To the reader: each result here is what a machine-learned model estimates the named functional would give, not a calculation or measurement. Some random noise has been added.

Our estimated HSE06 estimate of the stepwise interstitial binding energy for one Hf atom in an interstitial position attached to a monovacancy with three Se substituted in its first shell in Si (Fd-3m) (remark: all defects neutral) is 2.4 eV.
Evaluating the film-substrate work of separation (including relaxation, with the impurity remaining on the surface where it is more stable) for the Rh(111)-on-LiGaO2(010) (β-NaFeO2 structure) interface carrying F at a coverage of 0.31 ML (remark: not checked against measurements) with estimated r2SCAN gives 1.0 J/m2.
The interface segregation energy (referenced to the dopant inside the semiconductor, negative if the best interface site attracts it) for one Cl atom in an interstitial position sitting between the Ta5B6 film and the Si(110) surface (remark: an idealized interface), according to estimated r2SCAN, is about -2.6 eV.
We report the estimated HSE06 pair binding energy (energy of the isolated neutral defects minus that of the neutral pair) for the first-neighbour pair formed by Zn on a host lattice site and the Te_Si substitutional defect in Si as 2.56 eV.
Note on the first-neighbour pair formed by one Si atom in place of a host O atom and an interstitial Mn atom in quartz-type GeO2 (remark: all defects neutral): pairwise binding energy with estimated HSE06 is about 3.2 eV.
Method: estimated HSE06; property: neutral-state binding energy; structure: a pair of adjacent defects in zinc-blende ZnTe comprising Ru on the Zn sublattice and Cl at a site normally held by Te; value: about 0.3 eV.
Here the segregation energy (best interface site versus semiconductor bulk, negative values favour pile-up) for one Cl atom in an interstitial position at the interface between WGe2 and Si(001) (remark: an idealized interface) is given by estimated r2SCAN as about -3.55 eV.
Evaluating the segregation energy (final minus initial energy as the dopant leaves the semiconductor interior for the best interface site) for Be on the Si sublattice at the junction of Gd3Si5 and Si(110) (remark: an idealized interface) with estimated r2SCAN gives -1.76 eV.
When a complex of one vacancy and one Zn on adjoining lattice sites in silicon with the Cr_i defect attached is treated with estimated HSE06, the interstitial binding energy (relative to the existing neutral cluster and a distant neutral interstitial, positive if bound) is 2.56 eV.
System: Pt-ended PtCoO2(0001) (delafossite structure) covered first with 0.44 ML of B and then with Co(0001) (remark: this method has passed no lab check, and failed one on pairs that react); functional: estimated r2SCAN+rVV10; relaxed interfacial work of separation: 5.7 J/m².
